Estimates, from a fitted model

Columns: ML-estimated phononic thermal conductivity [W/(m K)]; ML-estimated enthalpy of formation [eV per atom]
Ti0.5Ge0.5TeS | 1.90 -0.71
PrCo2F1.5Yb0.5 | 4.61 -1.79
Sn0.99CoGe0.01 | 3.39 -0.12
YbCd2As2 | 2.41 -0.66
CuIn0.63Al0.37Te2 | 3.90 -0.39
Sr5Ti3ZnSb8 | 1.00 -0.88
CoSi0.88Ge0.12 | 6.6 -0.45
CaSnCu | 2.69 -0.45
La4AlNi | 1.26 -0.31
Cu2HgHoTe4 | 0.66 -0.59
BaIn2Te4 | 0.74 -0.89
Cu2Ga0.14Ge0.86Se3 | 2.04 -0.32
Ho2Se3 (holmium(III) selenide) | 2.72 -2.10
Pt0.99Ir0.01Zn2 | 3.37 -0.46
AgAsO2 | 1.38 -0.96
Ti0.6V0.4C | 35.6 -0.81
Eu2ZnAs2 | 0.97 -1.16
VGeCo2 | 13.4 -0.32
Cd0.4Ge0.06Sn0.34Ga0.2Te | 0.53 -0.38
Cu2Ga0.16Ge0.84Se3 | 2.06 -0.32
ScGeTe3 | 1.79 -0.75
CuSb0.73Bi0.27S2 | 1.71 -0.33
FeLa2O | 3.56 -1.48
HfFe2Sn | 9.8 -0.30